ML estimates for real and hypothetical materials:

Within ML-r2SCAN+rVV10, the (01-18) surface of K3NaRh4Se4S4 (space group R-3m) is found to have an E_vac − E_VBM of 4.11 eV.
Within ML-hybrid DFT (HSE06), the (001) facet of Li₂SiTe₃ (space group P42₁2, #90) (from the bulk band edges) is found to have an E_vac − E_VBM of 5.60 eV.
RbSr2Ta3O10 (space group P4/mmm) was studied in ML-DFT (r2SCAN), where its bulk modulus K equals 96 GPa.
Within ML-r2SCAN with HSE06 band edges, MnSi/β-Ga₂O₃(100) (remark: this method failed a lab check) is found to have an n-SBH of 0.24 eV.
Within ML-DFT (r2SCAN), ZnFe₆Mo₃N₁₀ (space group P6₃mc, #186) is found to have a bulk modulus K of 204 GPa.
Within ML-r2SCAN+rVV10, bilayer BaCl₂(H₂O)₂ (remark: this method failed a lab check) is found to have a separation work of 0.550 J m-2.
Within ML-r2SCAN on a learned potential's paths, vacancy-mediated copper self-diffusion in CuGeN₂ (space group Pna2₁, #33) (ion charge: 2, path: the easiest) is found to have an E_mig of 1.06 eV.
1L-MoSe₂ in contact with Ni(111) was studied in ML-r2SCAN+rVV10 with HSE06 band edges (remark: this method failed a lab check), where its n-SBH equals 0.82 eV.
Li₂InRhO₄ (space group P2/m, #10) was studied in ML-DFT (r2SCAN), where its estimated energy gap equals 1.74 eV.
ordered AgBr₀.₇₅Cl₀.₂₅ (space group Cmmm, #65) was studied in ML-r2SCAN+rVV10, where its me* equals 0.237 m₀.
Within ML-r2SCAN+rVV10, amorphous B60La40 oxide (remark: a learned potential made the glass) is found to have an E_form of -3.15 eV/atom.
Calcium dissolved at low concentration in face-centered cubic Ag was studied in ML-DFT (r2SCAN), where its enthalpy of solution from the pure element equals -0.38 eV.
NbMoSe₄ (space group P-6m2, #187) was studied in ML-DFT (r2SCAN), where its electrical resistivity at 300 K equals 100 uOhm cm.
La₃AsTe₂ (space group C2/m, #12) was studied in ML-hybrid DFT (HSE06), where its estimated energy gap equals 0.00 eV.
Within ML-r2SCAN+rVV10, monolayer BiOI on TaN(100) is found to have an unrelaxed W_sep of 0.85 J m-2.
Within ML-DFT (r2SCAN), ErBi₂O₄Cl (space group P4/mmm, #123) (temp. 300 K) is found to have a monoisotopic lattice thermal conductivity of 6.7 W m-1 K-1.